Surrogate-model predictions

| crystal | method | remark | result |
|---|---|---|---|
| tetragonal FePt(100)/chalcopyrite AgGaTe2(110) stack | ML-estimated r2SCAN+rVV10 | this method failed a lab check: work of separation | ideal work of separation (W_sep) 1.95 J m-2 |
| hexagonal Cd(0001)/cubic perovskite RbCaF3(100) stack | ML-estimated r2SCAN+rVV10 | this method failed a lab check: work of separation | ideal work of separation (W_sep) 0.32 J m-2 |
| CsCl-type VTc(110)/foordite SnNb2O6(11-1) stack | ML-estimated r2SCAN+rVV10 | this method failed a lab check: work of separation | ideal work of separation (W_sep) 1.69 J m-2 |
| tetragonal Nb3Si2(100)/orthorhombic YGe(111) stack | ML-estimated r2SCAN+rVV10 | - | ideal work of separation (W_sep) 2.64 J m-2 |
| P63/mmc Cd(10-10) on Fm-3m Rh(100) | ML-estimated r2SCAN+rVV10 | - | ideal work of separation (W_sep) 3.48 J m-2 |
| Fm-3m Rh(100) on Pm-3m Ba3SnO(110) | ML-estimated r2SCAN+rVV10 | - | ideal work of separation (W_sep) 2.13 J m-2 |
| orthorhombic ScGe(010)/cubic V3Sb(110) stack | ML-estimated r2SCAN+rVV10 | - | ideal work of separation (W_sep) 3.43 J m-2 |
| SiC(110) (zinc blende type)–K(110) interface | ML-estimated r2SCAN+rVV10 | this method failed its lab check | separation work 1.03 J m-2 |
| Ta(110) on Mo2C(111) (ζ-Fe2N structure) | ML-estimated r2SCAN+rVV10 | this method has passed no lab check, and failed one on pairs that react | separation work 4.46 J m-2 |
| Pnma FeB(210) on Cmcm ZrSi(010) | ML-estimated r2SCAN+rVV10 | - | ideal work of separation (W_sep) 3 J m-2 |
| tetragonal Ta2Ni(110)/hexagonal close-packed Lu(10-10) stack | ML-estimated r2SCAN+rVV10 | - | ideal work of separation (W_sep) 3.92 J m-2 |
| I4/m Hf5Te4(110) on R-3m RbLuS2(10-11) | ML-estimated r2SCAN+rVV10 | this method failed a lab check: work of separation | ideal work of separation (W_sep) 0.96 J m-2 |